Estimated by a model fitted to DFT

estimated r²SCAN+rVV10 predicts that Pm-3m HoRh(100) on I4/mcm CuAl2(101) has a work of separation of 4.1 J/m².
estimated r²SCAN+rVV10 predicts that the VTc(100)/Ge2As2Te5(0001) interface (remark: this method failed a lab check: work of separation) has a work of separation of 2.4 J/m².
estimated r²SCAN+rVV10 predicts that the ZnSe(111)B/Sr2NI(0001) interface has a work of separation of 0.2 J/m².
estimated r²SCAN+rVV10 gives the Nb(111)/RbYS2(0001) interface (remark: this method failed a lab check: work of separation) a work of separation of 0.3 J/m².
estimated r²SCAN+rVV10 predicts that P4/mbm V3B2(100) on F-43m GaAs(110) (remark: this method failed a lab check: work of separation) has a work of separation of 2.9 J/m².
estimated r²SCAN+rVV10 predicts that Fm-3m CsF(100) on I-42d MgSiAs2(110) has a work of separation of 0.5 J/m².
estimated r²SCAN+rVV10 gives the TaSe3(001)/Pb(110) interface a work of separation of 0.7 J/m².
estimated r²SCAN+rVV10 predicts that the Pd5B2(100)/Rb2O(111) interface (remark: this method failed a lab check: work of separation) has a work of separation of 0.7 J/m².
estimated r²SCAN+rVV10 gives the V(110)/Nb3Pt(110) interface a work of separation of 4.9 J/m².
estimated r²SCAN+rVV10 predicts that the IrO2(100)/AcCl3(10-10) interface (remark: this method failed a lab check: work of separation) has a work of separation of 1.3 J/m².
estimated r²SCAN+rVV10 gives the Ta(100)/ZrB2(11-20) interface a work of separation of 4.5 J/m².
estimated r²SCAN+rVV10 gives the SrHg(111)/PdCoO2(01-12) interface a work of separation of 2.1 J/m².